Estimated by a model fitted to DFT

We ran ML-predicted r2SCAN+rVV10 on CuAu-type NbIr (110) grown on orthorhombic V6Si5 (011) and found that its interfacial work of separation is 4.6 J/m2.